Estimates, from a fitted model

Columns: ML-estimated φ [electron volts]; ML-estimated bulk modulus [GPa]
Mn0.9Au0.1 is 4.44 100
BiSbTeS2 is 5.25 40
F is 6.54 4.0
GeSbI is 4.63 24
SnP2H5CI3 is 4.68 10
SnGeH5Br3N2 is 4.88 13
NaAlS2 is 4.82 34
BaAg2SeF2 is 4.52 52
PtRu2P2 is 5.03 230
TmBiO3 is 4.48 90
Pt2CSe4S2 is 5.20 27
MnBi6S11 is 4.85 36
CsYSe6 is 4.06 20
Ca3CuO is 2.67 51
Al2CoSe4 is 5.03 43
Zn2H6C6IN9 is 5.22 14
CH6NPtBr3 is 4.95 13
TiFeAsP is 4.67 140
Al2Bi4Te6S3 is 5.21 36
CH6NSnI2.4Cl0.6 is 4.73 11
Mg3MoPt2O8 is 5.28 130
Au13Sr is 4.69 140
K3Ga3GeSe7 is 4.47 22
Ba2ZrS2Te2 is 4.16 49